# Properties predicted by machine learning for known or invented materials (not first-principles results)

formula & functional & electron barrier [eV] \\
\hline
Ni(111)–zircon-structured ScPO4(100) interface & ML-r2SCAN+rVV10 with HSE06 band edges & 2.2 \\
Ta(110)–Ca-terminated orthorhombic perovskite-structured CaSnO3(010) interface & ML-r2SCAN+rVV10 with HSE06 band edges & -0.1 \\
Nb(110)–GeO2(0001) (quartz type) interface & ML-r2SCAN+rVV10 with HSE06 band edges & 0.8 \\
Ti(0001)–orthorhombic perovskite-structured YAlO3(010) interface & ML-r2SCAN+rVV10 with HSE06 band edges & 3.1 \\